Estimates, from a fitted model

ML-estimated elastic stiffness constant C44 [GPa]:
Cu0.9977Ir0.0023 is 77
lanthanum orthoantimonate (LaSbO4) is 62
NdSeCl is 33.3
Sn0.76Fe0.24 is 37.7
Cs3HCr2O8 is 7.9
CrPtPd is 121
LiBeInAs2 is 33.3
Ca2BaFeO3S is 42.1
Mg3Co2Si3O12 is 93
CsAlCdF6 is 23.8
Ga0.21Co0.79 is 70
Pt3V5 (No. 140) is 91
Ba3Fe2Si3O12 is 38.9
Cu2.9492Ge0.0091Al0.8997Be0.142 is 83
TlAg2Au2Cl9 is 8.5
molybdenum monocarbide (MoC) is 246
Y3InS6 is 29.9
Ti5Er2In4O19 is 81
lithium aluminum tetrafluoride (LiAlF4) (No. 88) is 45.4
WSe1.3S0.7 (No. 187) is 18.5
V0.8Cr0.2 is 40.5
Cd0.1In0.9 (I4/mmm) is 7.4
Hf0.39Ta0.61 (No. 229) is 38.7
F11Mn3SrY is 30.8
matlockite-type CeBrO is 25.6
Nb2NiCa2.8Sr0.2O9 is 79
Zn0.6Hg0.4Se is 20.2
CdO3 (I4/mcm) is 25.2
Nb0.1Mo0.9 is 103
K0.95Ag0.05BrO3 is 12.2
Rh0.18Pt0.82 (No. 225) is 90
Rb12Sm2Pb5O16 is 13.8